Properties predicted by machine learning for real and hypothetical materials (not first-principles results).

[ML-HSE] Be2BAsSeS (P3m1), S on As's site (remark: further charges may be stable): (0/−1) charge transition level above the VBM = 2.39 eV
[ML-HSE] tetragonal ordered CdSn0.5Si0.5P2 (I-4), Al dopant on a Si site (remark: further charges may be stable): (0/−1) charge transition level above the VBM = 0.05 eV
[ML-HSE] Y2OSe2 (P21/c), Mg on Y's site (remark: further charges may be stable): (0/−1) charge transition level above the VBM = 0.21 eV
[ML-r²SCAN+rVV10 with HSE06 band edges] orthorhombic Au3S2Tl (Ima2), Pb dopant on a Tl site (remark: further charges may be stable): (0/−1) charge transition level above the VBM = 1.46 eV